# ML estimates for real and hypothetical materials

| Crystal | Method | Remark | Work of separation [J m-2] |
|---|---|---|---|
| Pnma Nb2C(100)/P63mc ZnO(10-10) interface | ML-r2SCAN+rVV10 | this method failed a lab check | 3.0 |
| Pbcn W2C(101)/Pm-3m NiAl(110) interface | ML-r2SCAN+rVV10 | this method failed a lab check | 3.7 |